Estimates from a network trained on simulations for possibly hypothetical materials (not first-principles results).

We ran ML-HSE06 hybrid DFT on Ba3BiP (P2_1/c, #14) and found that its estimated Eg (with SOC) is 0.82 eV.

When amorphous Zn36Sn35Al29 oxide is calculated with ML-r²SCAN+rVV10 (remark: a learned potential made the glass), the ⟨CN_cation⟩ is 4.94.